Estimates, from a fitted model

For each compound: ML-estimated bandgap [eV]; ML-estimated ΔH_f [eV/atom]; ML-estimated static dielectric constant; ML-estimated thermal conductivity k [W/(m K)]
NaSbTe<sub>0.8</sub>S<sub>1.2</sub> 1.1 -0.63 30.7 0.79
K<sub>2</sub>Na<sub>0.97</sub>Rb<sub>0.03</sub>AlH<sub>6</sub> 4.1 -0.32 7.9 3.02
ordered GaAgSb<sub>2</sub>Te<sub>3.5</sub>Se<sub>1.5</sub> 0.57 -0.25 42.1 0.488
Cu<sub>6</sub>PS<sub>5</sub>Br<sub>0.98</sub>Cl<sub>0.02</sub> 2.2 -0.36 9.5 0.87
LiIn<sub>0.95</sub>Ga<sub>0.05</sub>S<sub>2</sub> 3.5 -1.1 7.9 5.2
Li<sub>6</sub>Ti<sub>2</sub>O<sub>7</sub> 4.2 -2.7 12.7 3.39
DySb(SnO3)2 2.6 -2.2 15.7 2.79
Li0.97Ni0.03NbO3 3.5 -2.8 36.8 3.92